Rough figures, taken from calculations and perturbed at random

crystal & space group & system & method & remark & result \\
\hline
alpha-quartz SiO2 & P3221 & sulfur in place of one oxygen atom next to a missing oxygen atom & approximate HSE06 & S_O–v_O(-2) has rearranged away from the named sites; the host may rearrange around S_O–v_O(-2) & ε(-1/-2) referenced to the valence band edge 7.54 eV \\
wurtzite GaN & - & one F atom in an interstitial position with a vacant Ga site as its nearest neighbour & approximate HSE06 & v_Ga–F_i(-4) may not be converged; v_Ga–F_i can rearrange into a lower defect & position of the -2/-4 level above the VBM 3.2 eV \\
baddeleyite-type HfO2 & - & nearest-neighbour pair of La substituting for Hf and a single Li interstitial & approximate HSE06 & - & location of ε(+1/0) above the valence band edge 1.15 eV \\
3C-SiC & - & B in place of one C atom paired with a vacant C site & approximate HSE06 & - & transition level above valence band (+1/0) 2.05 eV \\
zinc-blende GaAs & - & nearest-neighbor pair of a Cu_Ga substitution and substitutional beryllium on the gallium sublattice & approximate HSE06 & - & ε(-2/-3) − E_V 0.94 eV \\
h-BN & - & O on N's site next to Si on B's site & approximate HSE06 & - & ε(+2/+1) − E_V 2.04 eV \\
wurtzite AlN & P63mc & S replacing a N atom next to Zn replacing an Al atom & approximate HSE06 & at or just beyond a band edge in HSE06 & transition level above valence band (0/-1) 5.51 eV \\
Hf0.5Zr0.5O2 in hafnia's polar orthorhombic form, with Hf and Zr in alternate (001) planes & - & Sc on the Hf sublattice immediately neighbouring Mg occupying one Hf site & approximate HSE06 & the host may rearrange around Mg_Hf–Sc_Hf(+1); the host may rearrange around Mg_Hf–Sc_Hf(0) & thermodynamic +1/0 level above the valence band 0.36 eV \\
baddeleyite (ZrO2) & - & complex of La substituting for Zr and substitutional Si on the Zr sublattice & approximate HSE06 & the host may rearrange around La_Zr–Si_Zr(+1) & +1/0 charge-state transition energy above the VBM 0.33 eV \\